Rough figures, taken from calculations and perturbed at random

Within approximate HSE06, a H interstitial next to a N atom occupying an O lattice site in monoclinic hafnium(IV) oxide is found to have a complex binding energy for N_O′ + Hᵢ′ ⇌ (N_O–Hᵢ)′′ (positive = bound) of 0.04 eV.
Be on Al's site next to a vacancy of As in zinc-blende AlAs in F-43m was studied in approximate HSE06, where its complex binding energy for Fermi level at the valence band maximum (positive = bound) equals 1.5 eV.
Within approximate HSE06, Ga on Mg's site next to Li on Mg's site in MgO in Fm-3m is found to have a (0/+) level relative to the valence band maximum of -0.1 eV.
A missing Ga atom next to an In atom occupying a Ga lattice site in gallium monoarsenide (GaAs) was studied in approximate HSE06 (remark: In_Ga–v_Ga can rearrange into a lower defect; v_Ga can rearrange into a lower defect), where its complex binding energy for In_Ga× + V_Ga× ⇌ (In_Ga–V_Ga)× (positive = bound) equals 0.02 eV.
Within approximate HSE06, a C self-interstitial next to substitutional Sn in diamond (carbon) (remark: Sn_C–C_i(+1) may not be converged; Sn_C–C_i(0) may not be converged) is found to have a (0/+) level relative to the valence band maximum of 0.77 eV.
Be on Al's site next to C on N's site in wurtzite AlN in P63mc was studied in approximate HSE06 (remark: Be_Al–C_N(+4) may not be converged; C_N(+4) may not be converged), where its complex binding energy for Be_Al× + C_N•••• ⇌ (Be_Al–C_N)•••• (positive = bound) equals 3.46 eV.
Within approximate r2SCAN, interstitial P (Pᵢ) diffusion in zirconium(IV) silicate (ZrSiO₄) in I4₁/amd, #141 (zircon-type, q=+5) (remark: r2SCAN's barrier changed by -0.30 eV from the smaller supercell to the larger, so it may not be converged in the cell's size; In r2SCAN a form with the displaced host atom further from the guest, or the host further rearranged, lies up to 0.6 eV below the lowest compact form) is found to have a migration energy barrier along the [0 0 1] direction of 1.65 eV.
Vacancy-assisted diffusion of substitutional Nb on Ti sites in titanium (Ti) in P6₃/mmc, #194 (hcp) was studied in approximate r2SCAN, where its energy barrier for migration within the (0 0 1) plane equals 0.61 eV.
Within approximate HSE06, a Zr atom occupying a Si lattice site next to a S atom occupying an O lattice site in α-quartz silicon(IV) oxide in P3₂21, #154 (remark: the host may rearrange around S_O–Zr_Si(+2)) is found to have a (+/2+) level relative to the valence band maximum of 1.54 eV.
Interstitial In (Inᵢ) diffusion in gallium(III) antimonide (GaSb) (q=+1) was studied in approximate HSE06, where its 3D migration barrier equals 1.56 eV.
A B atom occupying a Si lattice site next to an Al atom occupying a Si lattice site in β-trisilicon tetranitride was studied in approximate HSE06, where its complex binding energy for Al_Si× + B_Si× ⇌ (Al_Si–B_Si)× (positive = bound) equals 1.25 eV.
A missing Si atom next to an O atom occupying a C lattice site in 4H-carborundum in P6₃mc, #186 was studied in approximate HSE06 (remark: v_Si can rearrange into a lower defect), where its complex binding energy for neutral defects (positive = bound) equals 5.52 eV.
An In atom occupying a Ga lattice site next to an In atom occupying a Ga lattice site in monoclinic gallium sesquioxide was studied in approximate HSE06, where its complex binding energy for Fermi level at the conduction band minimum (positive = bound) equals 0.16 eV.
A missing Ga atom next to a S atom occupying a N lattice site in gallium mononitride (GaN) was studied in approximate HSE06 (remark: S_N–v_Ga can rearrange into a lower defect), where its complex binding energy for S_N• + V_Ga′′ ⇌ (S_N–V_Ga)′ (positive = bound) equals 2.61 eV.
Within approximate HSE06, a Sc atom occupying a Zr lattice site next to a Cl atom occupying an O lattice site in monoclinic zirconium(IV) oxide in P2₁/c, #14 is found to have a complex binding energy for Cl_O× + Sc_Zr′ ⇌ (Cl_O–Sc_Zr)′ (positive = bound) of 0.48 eV.
A missing Ga atom next to a Te atom occupying a P lattice site in gallium monophosphide (GaP) was studied in approximate HSE06 (remark: v_Ga can rearrange into a lower defect), where its complex binding energy for Te_P• + V_Ga′′ ⇌ (Te_P–V_Ga)′ (positive = bound) equals 1.78 eV.
A missing P atom next to a Cd atom occupying an In lattice site in indium monophosphide (InP) was studied in approximate HSE06, where its (0/2+) level relative to the valence band maximum equals 0.51 eV.
Within approximate HSE06, a Zr atom occupying an Al lattice site next to a Ti atom occupying an Al lattice site in α-aluminum(III) oxide in R3̄c, #167 is found to have a complex binding energy for Fermi level at the conduction band minimum (positive = bound) of 0.46 eV.
Within approximate HSE06, a F atom occupying an O lattice site next to an Al atom occupying a Hf lattice site in ordered Hf₀.₅Zr₀.₅O₂ in Pc, #7 (an ordered alloy) is found to have a complex binding energy for Al_Hf′ + F_O′ ⇌ (Al_Hf–F_O)′′ (positive = bound) of 0.31 eV.
A N atom occupying an O lattice site next to a Ga atom occupying an In lattice site in bixbyite diindium trioxide in Ia3̄, #206 was studied in approximate HSE06, where its (−/0) level relative to the valence band maximum equals 2.37 eV.
A missing F atom next to a missing F atom in α-calcium difluoride was studied in approximate HSE06, where its (−/0) level relative to the valence band maximum equals 9.06 eV.
P migration by the vacancy mechanism in BN in F-43m (zinc-blende, on N's site, paired with a vacancy of N, charge +1) was studied in approximate HSE06, where its 3D migration barrier equals 7.5 eV.
Within approximate r2SCAN, vacancy-assisted diffusion of substitutional Ta on Al sites in aluminium (Al) is found to have a 3D migration barrier of 2.39 eV.
Interstitial F (Fᵢ) diffusion in boron monoarsenide (BAs) in F4̄3m, #216 (zinc-blende, q=-1) was studied in approximate HSE06, where its 3D migration barrier equals 1.39 eV.